| Crystal | Symmetry | Method | νd |
|---|---|---|---|
| Ra2LiSn2O8 | C2/m | ML-r²SCAN+U shifted to the HSE06 gap | 17.1 |
| MgWO4 | C2/c | ML-r²SCAN shifted to the HSE06 gap | 32.2 |
| Cs2SnO(Ta2O7) | P2_12_12_1 | ML-r²SCAN shifted to the HSE06 gap | 40.2 |
| C38H30Cl2O2P2Ru | P-1 | ML-r²SCAN+rVV10 shifted to the HSE06 gap | 21.5 |
| C9H4ClLuN2O8 | P-1 | ML-r²SCAN+rVV10 shifted to the HSE06 gap | 18.9 |
| BaSr3Sc2Ta2O12 | Cmc2_1 | ML-r²SCAN+rVV10 shifted to the HSE06 gap | 34.6 |
| Y3O4Br | Cmcm | ML-r²SCAN shifted to the HSE06 gap | 43.1 |
| K2Fe3F8 | C2/m | ML-r²SCAN+U shifted to the HSE06 gap | 62.6 |
| TiSn(BO3)2 | R-3 | ML-r²SCAN shifted to the HSE06 gap | 10.9 |
| Ca3Mg8FeBr24 | C2/m | ML-r²SCAN+U+rVV10 shifted to the HSE06 gap | 37.8 |
| Cd2UF8 | I4/mmm | ML-r²SCAN+U shifted to the HSE06 gap | 65 |
| SrHg2BrN2F13 | R3m | ML-r²SCAN+rVV10 shifted to the HSE06 gap | 28.9 |
| RbLaAlWO7 | P-1 | ML-r²SCAN+rVV10 shifted to the HSE06 gap | 15.6 |
| KNa2BSe3 | Pmmn | ML-r²SCAN+rVV10 shifted to the HSE06 gap | 13.9 |
| Hf(SeO3)2 | P2_1/c | ML-r²SCAN shifted to the HSE06 gap | 38.1 |
| BaCa2Y6O12 | P-6 | ML-r²SCAN shifted to the HSE06 gap | 41.6 |
| Ag2MgP2Se6 | C2/c | ML-r²SCAN+rVV10 shifted to the HSE06 gap | 8.6 |
| Nd4Ti3O12 | P-1 | ML-r²SCAN shifted to the HSE06 gap | 29.9 |
| V2H17C12BrO7 | P-1 | ML-r²SCAN+rVV10 shifted to the HSE06 gap | 20.8 |
| LaCr(BO3)2 | R-3 | ML-r²SCAN+U shifted to the HSE06 gap | 45.8 |
| C12H18AgGe5O3S | Pmn21 | ML-r²SCAN+rVV10 shifted to the HSE06 gap | 18.8 |
| In3PdH7 | P42/mnm | ML-r²SCAN shifted to the HSE06 gap | 7.2 |
| BaPd(ClO3)4 | P1 | ML-r²SCAN shifted to the HSE06 gap | 37.4 |
| C11H8AgBi3O3S | P-1 | ML-r²SCAN+rVV10 shifted to the HSE06 gap | 11.6 |